Machine-learning estimates, not calculations

monoclinic HfO2 in P2_1/c, Mg-Mn pair (MgHf–MnHf) / ML-predicted HSE06 (remark: shallow levels aren't counted) / charge-state transition level (1−/2−) referenced to the VBM: 1.62 eV
4H-SiC, N-Sb pair (NC–SbC) / ML-HSE06 / association energy for N_{C}^• + Sb_{C}^• + e⁻ ⇌ (N_{C}-Sb_{C})^• (positive if bound): 0.18 eV